Surrogate-model predictions

Crystal, Functional, Remark, Result
WTe2(001) (Pmn2_1)/Ag3Sn(001) (Pmmn) junction, ML-predicted r2SCAN+rVV10, -, work per unit area to separate the interface into two free surfaces 0.6 J/m^2
P-62m Pd2Si(10-10) on I-42d CuBS2(110), ML-predicted r2SCAN+rVV10, this method failed a lab check: work of separation, work per unit area to separate the interface into two free surfaces 1.1 J/m^2
V2MoO8(010) (Cmm2)/BaSnO3(100) (Pm-3m) junction, ML-predicted r2SCAN+rVV10, -, work per unit area to separate the interface into two free surfaces 1.2 J/m^2
P63/mmc Ru(0001) on P6/mmm AlB2(10-12), ML-predicted r2SCAN+rVV10, -, work per unit area to separate the interface into two free surfaces 3.9 J/m^2
P63/mmc Ru(10-10) on Pm-3m TmIn3(100), ML-predicted r2SCAN+rVV10, -, work per unit area to separate the interface into two free surfaces 3.5 J/m^2
Y(0001) in contact with TaC(110), ML-predicted r2SCAN+rVV10, "this method has passed no lab check, and failed one on pairs that react", reversible work per unit area to separate the interface into two free surfaces 4.7 J/m^2
Ir(100) (Fm-3m)/BaSrTi2O6(110) (I4mm) [perovskite (100)] junction, ML-predicted r2SCAN+rVV10, this method failed a lab check: work of separation, work per unit area to separate the interface into two free surfaces 3 J/m^2
FeNi3(110) (Pm-3m)/PdSe2(001) (Pbca) junction, ML-predicted r2SCAN+rVV10, this method failed a lab check: work of separation, work per unit area to separate the interface into two free surfaces 1.9 J/m^2
CoGa(110) (Pm-3m)/ScAs(100) (Fm-3m) junction, ML-predicted r2SCAN+rVV10, -, work per unit area to separate the interface into two free surfaces 1.7 J/m^2
FePd(001) (P4/mmm)/K3OI(110) (Pm-3m) junction, ML-predicted r2SCAN+rVV10, this method failed a lab check: work of separation, work per unit area to separate the interface into two free surfaces 0.6 J/m^2
NbAu2(10-10) (P6/mmm)/Hf3Si2(100) (P4/mbm) junction, ML-predicted r2SCAN+rVV10, -, work per unit area to separate the interface into two free surfaces 4.8 J/m^2
I-42d AgAlS2(101) on R-3m NaYS2(10-14), ML-predicted r2SCAN+rVV10, -, work per unit area to separate the interface into two free surfaces 0.6 J/m^2
Ru(0001) on TeO2(101) (paratellurite structure), ML-predicted r2SCAN+rVV10, this method failed a lab check: a work of adhesion's change between two substrates, reversible work per unit area to separate the interface into two free surfaces 1.4 J/m^2
Fdd2 Y3Ge5(011) on Fm-3m YP(100), ML-predicted r2SCAN+rVV10, -, work per unit area to separate the interface into two free surfaces 1.3 J/m^2
MnPt(101) (P4/mmm)/AgInTe2(001) (I-42d) junction, ML-predicted r2SCAN+rVV10, this method failed a lab check: work of separation, work per unit area to separate the interface into two free surfaces 1.4 J/m^2
Fm-3m Cu(100) on P2/c ScNbO4(010), ML-predicted r2SCAN+rVV10, this method failed a lab check: work of separation, work per unit area to separate the interface into two free surfaces 1 J/m^2
Ca2Ge(100) (Pnma)/WSe2(0001) (P6_3/mmc) junction, ML-predicted r2SCAN+rVV10, -, work per unit area to separate the interface into two free surfaces 0.6 J/m^2
Pb(111) in contact with SrVO3(110), ML-predicted r2SCAN+rVV10, "this method has passed no lab check, and failed one on pairs that react", reversible work per unit area to separate the interface into two free surfaces 0.5 J/m^2
BaSnO3(110) (Pm-3m)/GeTe(110) (Fm-3m) junction, ML-predicted r2SCAN+rVV10, -, work per unit area to separate the interface into two free surfaces 1.3 J/m^2
Rb2S(111) (Fm-3m)/Sr2TiO4(001) (I4/mmm) junction, ML-predicted r2SCAN+rVV10, -, work per unit area to separate the interface into two free surfaces 0.3 J/m^2
Al(111) in contact with V-terminated SrVO3(001), ML-predicted r2SCAN+rVV10, "this method has passed no lab check, and failed one on pairs that react", reversible work per unit area to separate the interface into two free surfaces 1.5 J/m^2
Fm-3m Ag(111) on Fm-3m NaBr(100), ML-predicted r2SCAN+rVV10, this method failed a lab check: work of separation, work per unit area to separate the interface into two free surfaces 0.4 J/m^2
GeSb2Te4(0001) (R-3m)/TbAsO4(100) (I4_1/amd) junction, ML-predicted r2SCAN+rVV10, -, work per unit area to separate the interface into two free surfaces 0.3 J/m^2
Mo3Si(111) (Pm-3n)/CaSnF6(01-12) (R-3) junction, ML-predicted r2SCAN+rVV10, this method failed a lab check: work of separation, work per unit area to separate the interface into two free surfaces 1.4 J/m^2